formula & space group & system & theory & remark & result \\
\hline
Ac$_{2}$ONCl & No. 119 & - & ML-r²SCAN+rVV10 & - & electron DOS effective mass 0.5 m0 \\
HfMg$_{2}$O$_{4}$ & No. 227 & - & ML-r2SCAN & - & polaron-renormalized hole effective mass 7 m0 \\
Mg5V3Ga10Pt3O34 & Cmce & at 300 K & ML-r2SCAN & - & median heat-carrier speed 3.4 km s⁻¹ \\
In$_{2}$AuY & No. 123 & - & ML-r2SCAN & - & free-carrier plasma energy without interband screening 6.2 eV \\
AgMnPS4 & I-4 & - & ML-r²SCAN shifted to the HSE06 gap & - & n (E ∥ c, λ = 589 nm) 2.4 \\
Cu$_{3}$POSe$_{3}$ & No. 8 & substitutional chromium impurity at the copper site, in the growth that favours it most & ML-r²SCAN with HSE06 band edges & further charges may be stable & formation energy at the VBM for charge state -1 5.3 eV \\
Mo$_{2}$AlMnCoLi$_{3}$O$_{8}$ & No. 21 & - & ML-r²SCAN+U & - & elastic modulus (E) 218 GPa \\
YLa$_{2}$Rb$_{3}$S$_{6}$ & No. 12 & - & ML-r²SCAN+rVV10 & - & elastic modulus c$_{66}$ 27 GPa \\